Estimates for ideal, clean interfaces

We ran ML-predicted r²SCAN+rVV10 on NbB(001) on an As₂S₃(010) substrate (remark: this method failed a lab check: work of separation) and found that its work of separation is 2.38 J/m².
When CuAl₂(211) on a Ca₂PI(101̄4) substrate is calculated with ML-predicted r²SCAN+rVV10 (remark: this method failed a lab check: work of separation), the work of separation is 1.03 J/m².
We ran ML-predicted r²SCAN+rVV10 on LaH₂(111) on a Pd₃Sn(100) substrate and found that its work of separation is 2.9 J/m².
We ran ML-predicted r²SCAN+rVV10 on I4/mmm NbGa3(001) on I4/m Hf5Te4(110) and found that its work of separation is 1.61 J/m².
We ran ML-predicted r²SCAN+rVV10 on LaTe(100) on a Gd₂Ti₂O₇(100) substrate (remark: this method failed a lab check: work of separation) and found that its work of separation is 1.33 J/m².
When Co₂MnSn(111) on a ThS₂(001) substrate is calculated with ML-predicted r²SCAN+rVV10 (remark: this method failed a lab check: work of separation), the work of separation is 2.54 J/m².
When Y₅Si₃(0001) on a Cr₂AlC(0001) substrate is calculated with ML-predicted r²SCAN+rVV10, the work of separation is 3.62 J/m².
When TbHg(100) on a BaGeF₆(101̄0) substrate is calculated with ML-predicted r²SCAN+rVV10 (remark: this method failed a lab check: work of separation), the work of separation is 2.8 J/m².
When FeNi₃(110) on a MoC(112̄0) substrate is calculated with ML-predicted r²SCAN+rVV10, the work of separation is 4.19 J/m².
When NbIr(100) on a PrOBr(001) substrate is calculated with ML-predicted r²SCAN+rVV10 (remark: this method failed a lab check: work of separation), the work of separation is 0.72 J/m².
We ran ML-predicted r²SCAN+rVV10 on BiTi₈O₇(010) on a cubic La(100) substrate and found that its work of separation is 2.3 J/m².
When the RuAl(110)/OsO₂(110) interface is calculated with ML-predicted r²SCAN+rVV10 (remark: this method has passed no lab check, and failed one on pairs that react), the work of separation is 2.78 J/m².
We ran ML-predicted r²SCAN+rVV10 on R-3c GaF3(10-14) on Pnma ThS2(011) and found that its work of separation is 1.64 J/m².
When fcc Co(100) on a BaPd(010) substrate is calculated with ML-predicted r²SCAN+rVV10, the work of separation is 1.59 J/m².
When P42/mnm MoO2(001) on P4132 Ta3Al2C(100) is calculated with ML-predicted r²SCAN+rVV10, the work of separation is 3.37 J/m².
We ran ML-predicted r²SCAN+rVV10 on Pm-3m LaMg(110) on P63/mmc Pt2Si3(0001) and found that its work of separation is 2.84 J/m².
We ran ML-predicted r²SCAN+rVV10 on BaO(100) on a GdScO₃(001) substrate and found that its work of separation is 0.95 J/m².
We ran ML-predicted r²SCAN+rVV10 on SrGa₄(103) on a BaZrO₃(100) substrate (remark: this method failed a lab check: work of separation) and found that its work of separation is 1.1 J/m².
We ran ML-predicted r²SCAN+rVV10 on HfSiS(001) on a KI(100) substrate (remark: this method failed a lab check: work of separation) and found that its work of separation is 0.27 J/m².
We ran ML-predicted r²SCAN+rVV10 on CuSe₂(101) on a Cu₂CdSiTe₄(001) substrate (remark: this method failed a lab check: work of separation) and found that its work of separation is 0.52 J/m².
We ran ML-predicted r²SCAN+rVV10 on VRh₃(111) on a Mg₂Ge(111) substrate (remark: this method failed a lab check: work of separation) and found that its work of separation is 2.24 J/m².
When SrRuO₃(010) on a tetragonal MoO₂(001) substrate is calculated with ML-predicted r²SCAN+rVV10, the work of separation is 1.8 J/m².
We ran ML-predicted r²SCAN+rVV10 on GaP(111)B on an YCuS₂(001) substrate and found that its work of separation is 0.71 J/m².
We ran ML-predicted r²SCAN+rVV10 on Au(111) on CdF2(111) (fluorite structure) (remark: this method failed a lab check: a work of adhesion's change between two substrates) and found that its work of separation is 0.61 J/m².